## (10$\bar{1}$4)-oriented hexagonal ordered Zr$_{0.5}$Ti$_{0.5}$C surface in P6$_{3}$/mmc
ML-r²SCAN results
vacuum work function: 3.62 eV

## (100)-oriented cubic InZnRhZr surface in F$\bar{4}$3m
ML-r²SCAN results
vacuum work function: 4.06 eV